hexagonal H11IO3P9 (space group P6_3/m, No. 176) by ML-r²SCAN+rVV10 => valence-band hole effective mass 4.3 m0
monoclinic CeO24Ti11 (space group Cm, No. 8) by ML-DFT (r2SCAN) => shear modulus 58 GPa
Li3As4O12 (space group C2/m) by ML-r²SCAN, quasi-harmonic to first order => mean linear thermal expansion coefficient at 300 K from r2SCAN 13.0 ppm/°C
tetragonal Ba3GaP2Pd8Pt3Sn4 (space group P-4m2, No. 115) by ML-DFT (r2SCAN) => estimated band gap 0.00 eV
double perovskite In2MnNiO6(001) by ML-r²SCAN+U => IP 5.82 eV
orthorhombic Na2O7W2(101) (space group Pnma, No. 62) by ML-DFT (r2SCAN) => surface energy 0.64 J/m^2
tetragonal EuS4Tb2(110) (space group I-42d, No. 122) by ML-r²SCAN+rVV10 (remark: 4f levels left out) => IP 3.46 eV
TaSi2Sn2N7 (space group C2/m) by ML-DFT (r2SCAN) => direction-averaged phonon thermal conductivity of the isotopically pure crystal at 300 K from the Boltzmann transport equation with r2SCAN 18.6 W/(m·K)
Cs2Hg2SiO5 (space group P-1) by ML-r²SCAN+rVV10 => E_f -1.71 eV/atom
tetragonal Cu3S4Sb(001) (space group I-42m, No. 121) by ML-r²SCAN+rVV10 => surface energy 0.53 J/m^2
Mo(111)/monolayer h-BN by ML-r²SCAN+rVV10 with HSE06 band edges (remark: this method failed a lab check) => electron injection barrier 1.89 eV
Ba3Si9B36C (space group R3m), at 300 K by ML-DFT (r2SCAN) => lattice thermal conductivity κ_pure of isotopically pure material 43 W/(m·K)
Im-3m V(110) on P21/c TaON(11-1) by ML-r²SCAN+rVV10 with HSE06 band edges (remark: this method failed a lab check) => electron injection barrier 0.40 eV
amorphous Ta–Sc–Te–O (18.9 at.% Ta, 7.5 at.% Sc, 5 at.% Te and 68.6 at.% O) by ML-r²SCAN+rVV10 (remark: a learned potential made the glass) => modulus of elasticity in tension 89 GPa
rhombohedral Ca5Mn8O13 (space group R3m, No. 160) by ML-PBEsol+U => εs 19.6
La4Ti3O12(10-14)/Bi2Al4O9(010) interface, fit 3 by ML-r²SCAN+rVV10 with HSE06 band edges => valence band offset of La4Ti3O12 with respect to Bi2Al4O9 0.05 eV
SrSn0.75Ti0.25O3/Sr0.5Pb0.5HfO3 interface, (001) orientation, at the in-plane lattice constant of K0.5Na0.5TaO3 by an ML model of a dielectric-dependent hybrid with spin–orbit coupling (remark: this method failed a lab check) => valence band offset of SrSn0.75Ti0.25O3 with respect to Sr0.5Pb0.5HfO3 -1.24 eV
Ga3Al4Fe2 (space group C2), neutral Ga vacancy, Ga-rich by ML-DFT (r2SCAN) => formation energy 0.77 eV
amorphous SrGeTeSe (atomic ratio Sr:Ge:Te:Se = 8:13:11:68) by ML-r²SCAN+rVV10 (remark: a learned potential made the glass) => modulus of elasticity in tension 16.5 GPa
monoclinic Na2O2Zn(100) (space group C2/m, No. 12), from the bulk band edges by ML-hybrid DFT (HSE06) => IP 4.68 eV
Fm-3m Rb2PbCl6(111) on F-43m ZnTe(110) by ML-r²SCAN+rVV10 with HSE06 band edges => valence band offset of Rb2PbCl6 with respect to ZnTe -2.21 eV
hexagonal PbS2 (space group P6_3/mmc, No. 194), phosphorus-on-sulfur substitution (P_S), growth conditions most conducive to defect formation by ML-r²SCAN+rVV10 with HSE06 band edges (remark: further charges may be stable) => defect formation enthalpy with the Fermi energy at midgap 1.72 eV
trigonal AuGa3Mg2 (space group P3m1, No. 156) by ML-DFT (r2SCAN) => E_f -0.27 eV/atom
amorphous B64C36 at 2.656 g/cm³ by ML-r²SCAN+rVV10 (remark: a learned potential made the glass) => modulus of elasticity in tension 422 GPa